# Learned estimates of DFT results

With ML-r2SCANh, we obtain for KFeMoO5 in Pnna, No. 52 an E_f of -2.02 eV/atom.
With ML-r2SCAN+D3, we obtain for amorphous Sb–Se (6 at.% Sb and 94 at.% Se) (remark: a learned potential made the glass) an estimated electronic gap not counting tail states of 1.48 eV.
Calculations on Ca2MgF6 in Cmc21 with ML-r²SCAN yield an effective mass of holes of 10.6 m_e.
With ML-HSE06, we obtain for MgBeB6 in Imma, No. 74 an estimated band gap of 0.99 eV.
With ML-r²SCAN, we obtain for amorphous Mo–Pb–Si (76 at.% Mo, 19 at.% Pb and 5 at.% Si) (remark: a learned potential made the glass) a formation energy per atom of 0.35 eV/atom.
Calculations on Ca2CoV2O8 in Cmm2, No. 35 (T/K = 300) with ML-r2SCAN+U yield a monoisotopic lattice thermal conductivity of 2.54 W/(m·K).
Calculations on the Ga0.4375In0.5625As/InSb0.125P0.875 heterojunction (substrate: GaAs(001)) with ML-HSE06 + SOC (remark: this method failed a lab check) yield a valence band lineup (In0.5625Ga0.4375As measured from InP0.875Sb0.125) of 0.08 eV.
Calculations on amorphous Si53Hf47 oxide with ML-r2SCAN+rVV10 (remark: a learned potential made the glass) yield a Young's modulus E of 87 GPa.
Calculations on the neutral N vacancy (VN) in LuHfCN in P4/mmm, No. 123 (N-rich) with ML-r²SCAN yield a formation energy E_f of 3.60 eV.
With ML-r2SCAN with hybrid band edges, we obtain for a-Ge0.6Ca0.4O1.6 on top of gallium phosphide (remark: a learned potential made the glass; this method failed a lab check) a conduction band lineup (Ge0.6Ca0.4O1.6 measured from GaP) of 0.67 eV.
With ML-r²SCAN, we obtain for Au3Sb2 in Ibam an E_f of 0.05 eV/atom.
Calculations on the (100) surface of Ba8TlRh7F40 in P-1 with ML-r²SCAN yield an E_surf of 0.45 J m⁻².
Calculations on C12H18S6 in R-3 with ML-r2SCAN+rVV10 yield a conduction-band effective mass of 2.9 m_e.
With ML-r²SCAN, we obtain for Pu2TaZn17GaIr2 in P4mm, No. 99 a plasma frequency of 2.42 eV.
Calculations on P63/m Nb3Se4(10-10) on an Aem2 Bi2TeO5(100) substrate with ML-r2SCAN+rVV10 with HSE06 band edges (remark: this method failed a lab check) yield a Schottky barrier Φn of 0.67 eV.
With ML-r2SCAN+rVV10 with HSE06 band edges, we obtain for a film of Pnma magnesium orthosilicate (100) on Pmn21 Te2SO7(010) a valence band lineup (Mg2SiO4 measured from Te2SO7) of 2.67 eV.
With ML-r²SCAN, we obtain for amorphous B:H (18 at.% H, ρ = 1.435 g/cm³) (remark: a learned potential made the glass) a static relative permittivity εr of 7.8.
Calculations on TaNbVMo in Imm2 with ML-r²SCAN yield a compression modulus of 198 GPa.
With ML-r²SCAN, we obtain for Hf5Ag4Zn in P4/mmm, No. 123 a plasma frequency of 4.01 eV.
With ML-r²SCAN, we obtain for KY4In6C9 in Immm an estimated band gap of 0.00 eV.
Calculations on the (100) surface plane of Cu(OH)F in P212121, No. 19 (from the bulk band edges) with ML-r²SCAN yield an ionization energy of 6.21 eV.
Calculations on Im-3m vanadium(111) on a Fm-3m manganese selenide (100) substrate with ML-r2SCAN+rVV10 with HSE06 band edges (remark: this method failed a lab check) yield a Schottky barrier Φn of 1.02 eV.
Calculations on Mg6PN2Br3 in C2/m, No. 12 with ML-r²SCAN yield an E_f of -1.12 eV/atom.
With ML-r²SCAN, we obtain for the (010) surface plane of Ti3NiFe in Cmcm, No. 63 an E_surf of 1.99 J m⁻².